Properties predicted by machine learning for possibly hypothetical materials (not first-principles results)

We ran ML-r²SCAN+rVV10 with HSE06 band edges on Pnma ThS2(100) on Pnma Ca2GeO4(010) and found that its valence band offset (ThS<sub>2</sub> relative to Ca<sub>2</sub>GeO<sub>4</sub>) is 2.06 eV. We ran ML-HSE06+SOC on an Al<sub>x</sub>Ga<sub>1−x</sub>P (x = 0.3125)/Al<sub>x</sub>Ga<sub>1−x</sub>P (x = 0.25) heterostructure (substrate: InP(001)) (remark: this method failed a lab check) and found that its valence band offset (Al<sub>0.3125</sub>Ga<sub>0.6875</sub>P relative to Al<sub>0.25</sub>Ga<sub>0.75</sub>P) is -0.03 eV. We ran ML-r²SCAN on a (10-1) slab of monoclinic Au<sub>9</sub>Cs<sub>3</sub>K<sub>2</sub>Pb<sub>2</sub>Se<sub>9</sub> (P2<sub>1</sub>/m) and found that its surface energy is 0.20 J m⁻². We ran ML-r²SCAN+rVV10 on glassy Mg<sub>33</sub>As<sub>15</sub>Sb<sub>52</sub> (at.%) (remark: a learned potential made the glass) and found that its ΔE<sub>form</sub> is -0.21 eV atom⁻¹. We ran ML-HSE06 on a (100) slab of tetragonal ordered Cd<sub>0.2</sub>Mg<sub>0.8</sub>Se (I-4m2) (from the bulk band edges) and found that its ionization potential is 6.60 eV. When tetragonal Ag<sub>2</sub>P<sub>2</sub>Pb (P4/mmm) is calculated with ML-r²SCAN, the Drude plasma frequency is 4.90 eV. We ran ML-r²SCAN on a (100) slab of cubic Cu<sub>3</sub>Se<sub>4</sub>Ta (P-43m) (from the bulk band edges) and found that its ionization potential is 4.67 eV. When Sn<sub>2</sub>S<sub>3</sub>(001) on SrY<sub>2</sub>O<sub>4</sub>(101), lattice match 2 is calculated with ML-r²SCAN+rVV10 with HSE06 band edges, the valence band offset (Sn<sub>2</sub>S<sub>3</sub> relative to SrY<sub>2</sub>O<sub>4</sub>) is 2.00 eV.